Surrogate-model predictions

formula	space group	system	functional	remark	result
wurtzite GaN	-	Mn_Ga-Na_Ga complex	ML-estimated HSE06	-	E_bind (neutral defects, energy cost of separating the pair) 1.83 eV
alpha-SnO	P4/nmm	interstitial C next to interstitial Mn	estimated HSE06	shallow levels aren't counted	(+/3+) level relative to the valence band maximum 0.13 eV
rutile (TiO2)	-	B_Ti-Si_O complex	estimated HSE06	shallow levels aren't counted	(-/+) level relative to the valence band maximum 2.81 eV
zinc-blende GaAs	-	Te_As-Zr_Ga complex	ML-predicted HSE06	-	E_bind (Te_As^+ + Zr_Ga^+ -> (Te_As–Zr_Ga)^2+, energy cost of separating the pair) -0.34 eV
zinc-blende ZnTe	F-43m	interstitial bromine diffusion, q=+1	ML-HSE06	-	migration barrier 0.73 eV
MgO	Fm-3m	Be_Mg-Mn_Mg complex	ML-estimated HSE06	-	E_bind (p-type limit, EF = Ev, energy cost of separating the pair) 0.02 eV
wurtzite ZnO	P6_3mc	C_O-Va_O complex	ML-HSE06	-	E_bind (EF = Ev + Eg/2, energy cost of separating the pair) 0.38 eV
α-Al2O3	R-3c	Y on Al's site next to interstitial F	estimated HSE06	shallow levels aren't counted	(-/0) level relative to the valence band maximum 1.88 eV
diamond-cubic Ge	Fd-3m	Sb on Ge's site next to interstitial Li	estimated HSE06	-	E_bind (Sb_Ge^+ + Li_i^+ + 2 e⁻ -> (Sb_Ge–Li_i)^0, energy cost of separating the pair) -0.08 eV
CuAu-I ordered InGaAs2	P-4m2	B_Ga-W_Ga complex, ordered alloy structure	ML-estimated HSE06	shallow levels aren't counted	(+/2+) level relative to the valence band maximum 0.24 eV
C	Fd-3m	Sb_C-Sr_C complex	surrogate HSE06	shallow levels aren't counted	(+/2+) level relative to the valence band maximum 0.1 eV
polar orthorhombic HfO2	Pca2_1	interstitial ruthenium diffusion, q=+4	estimated r2SCAN	-	migration barrier 3.13 eV
zinc-blende ZnS	F-43m	Si_S-Ni_i complex	ML-predicted HSE06	shallow levels aren't counted	(-/0) level relative to the valence band maximum 1.97 eV
InGaZnO4	P2/m	Li_Ga-Si_Ga complex, ordered alloy structure	ML-predicted HSE06	-	E_bind (Li_Ga^2- + Si_Ga^+ -> (Li_Ga–Si_Ga)^-, energy cost of separating the pair) 0.99 eV
zinc-blende CdTe	F-43m	scandium–vacancy pair moving on the cadmium sublattice, q=-1	ML-estimated r2SCAN	-	migration barrier 1.21 eV
GeO2	P3121	S migration by the interstitial mechanism, α-quartz, charge -2	ML-estimated r2SCAN	-	migration barrier 0.53 eV